Estimates, from a fitted model

Table. ML-estimated Young's modulus [gigapascals].
Eu0.5In0.5 | 49.2
Li8Ti2C9N | 117
NiGeN2 | 292
SrCo3Ge2 | 158
Pr0.6Sr0.4Ga6 | 89
Na2Ga0.2Ge0.8Se3 [Imm2] | 26.0
Er2Ge2S7 | 65
Ti4.308Ge2.165Al0.727Fe0.8 | 202
NbO2Br | 71
Cd6O26SiSr2Ti8 | 205
Er0.667Yb0.667Lu0.1667Gd0.5003Ge2O7 | 156
AlAs0.34Sb0.66 | 85
Ti0.5W0.5C | 519
Zr3GeC2 | 282
C4H10Mn | 21.5
FePt8 | 224
CrN0.582C0.388 | 427
monoclinic Zr5WC6 [C2/m, no. 12] | 428
Cr2Si | 302
Cs2Se10Br | 18.5
Ti0.63Nb0.37C | 498
Ta2FeSn | 202
Er0.667Yb0.4669Tm0.2001Bi0.667Si2O7 | 162
Ta0.99K0.01C0.99 | 506
Ti2AlC0.72N0.28 | 278
Ti3Si0.51Ge0.49C2 | 318
TaGe0.245C0.735 | 349
Cu2Ga0.06Ge0.94Se3 | 56
Nb3.84Ta0.16N4.6O0.48 | 397
Ti0.63W0.37C | 521
ScSi3 | 170
Ce2O2Se | 123